# Approximate values from a learned model for materials that may not exist (not simulated directly)

Q: What does ML-r2SCAN give for Ag6SiO4(SeO4) (space group I41/amd)?
A: The non-SOC r2SCAN band gap is 0.07 eV.

Task: estimate the ML-r2SCAN result for TlRb2As (space group P21/m).
Answer: non-SOC r2SCAN band gap 0.62 eV

Q: What does ML-r2SCAN give for BaP2F12 (space group P-4m2)?
A: The non-SOC r2SCAN band gap is 8.16 eV.

Q: What does ML-r2SCAN give for Zn2OF2 (space group C2/m)?
A: The non-SOC r2SCAN band gap is 2.43 eV.

Task: estimate the ML-r2SCAN result for Si12H8N2O4Pd (space group P21/c).
Answer: non-SOC r2SCAN band gap 2.13 eV

Task: estimate the ML-r2SCAN result for Rb6H3AuBrCl (space group C2/m).
Answer: non-SOC r2SCAN band gap 3.05 eV

Q: What does ML-r2SCAN give for CaZn2F6 (space group C2/m)?
A: The non-SOC r2SCAN band gap is 5.27 eV.

Q: What does ML-r2SCAN give for PrAuSrSe3 (space group Cmcm) (remark: 4f levels left out)?
A: The non-SOC r2SCAN band gap is 1.55 eV.

Task: estimate the ML-r2SCAN result for Ag2PuSnF8 (space group P2/m).
Answer: non-SOC r2SCAN band gap 0.49 eV

Q: What does ML-r2SCAN give for Pb4MgO5 (space group R-3m)?
A: The non-SOC r2SCAN band gap is 1.70 eV.

Q: What does ML-r2SCAN give for In5LiS8 (space group F-43m)?
A: The non-SOC r2SCAN band gap is 1.13 eV.

Task: estimate the ML-r2SCAN result for VZr2LaO8 (space group I-42m).
Answer: non-SOC r2SCAN band gap 3.17 eV

Task: estimate the ML-r2SCAN result for Ca2Sb2O7 (space group Imma).
Answer: non-SOC r2SCAN band gap 2.78 eV

Q: What does ML-r2SCAN give for Ca3Hf3Tl4S11 (space group P-4m2)?
A: The non-SOC r2SCAN band gap is 1.24 eV.

Task: estimate the ML-r2SCAN result for WCrO6 (space group R-3).
Answer: non-SOC r2SCAN band gap 1.55 eV

Task: estimate the ML-r2SCAN result for TaBr4 (space group Cmc21).
Answer: non-SOC r2SCAN band gap 1.07 eV